According to ML-DFT-r2SCAN, Fe/AlN (0001) has a γ_int of 4.61 J/m².

According to ML-DFT-r2SCAN, LaIr₂/SiGe (110) has a γ_int of -0.06 J/m².

According to ML-DFT-r2SCAN, V/BP (001) has a γ_int of 0.61 J/m².

According to ML-DFT-r2SCAN, NbS/ZnO (101̄0) has a γ_int of 0.09 J/m².

At the ML-DFT-r2SCAN level, Cu₂Sb/CdS (0001) shows a γ_int of 0.39 J/m².

According to ML-DFT-r2SCAN, ZrC/CdZnTe₂ (001) has a γ_int of 0.57 J/m².

At the ML-DFT-r2SCAN level, Hf4CuSi4 on Si(001) shows a γ_int of 1.18 J/m².

At the ML-DFT-r2SCAN level, La₄Rh₃/Si (111), with interfacial Ge shows a γ_int of -0.53 J/m².